Estimates, from a fitted model

Columns: ML-estimated energy gap [eV]; ML-estimated Debye temperature [kelvin]; ML-estimated Young's modulus [gigapascals]; ML-estimated thermal conductivity k [W/(m K)]
AsSeRh | 1.0, 377, 209, 10
La0.06Cu0.94TiO3 | 1.9, 578, 226, 3.4
In8S1.7Te13.3 | 1.0, 161, 33.2, 0.56
BaHgTe2 | 1.1, 145, 39.2, 0.49
KLaSnTe4 | 1.2, 133, 23.5, 0.67
K2CrO8 (R-3c) | 2.1, 259, 26.3, 1.4
VAg3Se3.7S0.3 | 1.1, 150, 24.8, 0.51
AgTaZnO4 | 3.1, 294, 102, 1.5
NaGeAs (P63mc) | 0.9, 284, 56, 2.8
Ca2La4FeS9 | 1.5, 291, 78, 1.2
Cs2P2S6 | 3.0, 144, 13.6, 1.0
Sr2LuTaO6 | 4.7, 420, 206, 2.9
In0.6Y0.4AlZn2O5 (P63/mmc) | 3.8, 488, 160, 8
La1.92Sm0.08S3 | 2.6, 293, 86, 1.4
CsTb9(Cd2Te9)2 | 1.2, 157, 42.0, 0.9
Pb0.65Sr0.35Se | 1.3, 194, 64, 0.9